| compound | functional | shortest distance across the interface [Å] |
|---|---|---|
| magnesium metagermanate (110) [C2/c] with a ThIr₅(0001) [P6/mmm] overlayer | ML-r2SCAN+rVV10 | 2.17 |
| lithium antimonide (100) [Fm-3m] with a barium fluoride (111) [Fm-3m] overlayer, lattice match 3 | ML-r2SCAN+rVV10 | 1.82 |
| lead telluride (100) [Fm-3m] with a vanadium monoboride (010) [Cmcm] overlayer, lattice match 2 | ML-r2SCAN+rVV10 | 2.61 |
| Ag₂BaGeS₄(001) [I-42m] with a boron arsenide (110) [F-43m] overlayer, lattice match 2 | ML-r2SCAN+rVV10 | 1.90 |
| R-3m BaGeF6(11-20) on P-31m Li2ZrF6(10-11) | ML-r2SCAN+rVV10 | 2.04 |
| Im-3m Nb(100) on Pa-3 MgSe2(100) | ML-r2SCAN+rVV10 | 2.55 |
| PtTe(0001) [R-3m] with a zinc fluoride (110) [P4₂/mnm] overlayer | ML-r2SCAN+rVV10 | 2.92 |
| antimony telluride (0001) [R-3m] with a cadmium telluride (110) [F-43m] overlayer | ML-r2SCAN+rVV10 | 3.62 |
| Pm-3m NdCd(110) on P63/mmc Ti2InN(0001) | ML-r2SCAN+rVV10 | 2.87 |
| I-42d CuAlS2(110) on Pnma SrHfO3(010) | ML-r2SCAN+rVV10 | 1.77 |
| R-3m BaSiF6(10-10) on Pm-3n V3Sb(110) | ML-r2SCAN+rVV10 | 2.07 |
| Fm-3m ZrC(100) on P-3m1 NiTe2(0001) | ML-r2SCAN+rVV10 | 2.34 |
| AlGa₃N₄(010) [Cm] [wurtzite (11-20)] with a hafnium digermanide (010) [Cmcm] overlayer | ML-r2SCAN+rVV10 | 2.06 |
| indium antimonide (100) [F-43m] with a CaPdF₆(01-12) [R-3] overlayer, lattice match 2 | ML-r2SCAN+rVV10 | 2.01 |
| zinc sulfide (110) [F-43m] with a scandium borate (10-14) [R-3c] overlayer | ML-r2SCAN+rVV10 | 2.03 |
| chromium(100) [Im-3m] with a ScPd₃(111) [Pm-3m] overlayer | ML-r2SCAN+rVV10 | 2.53 |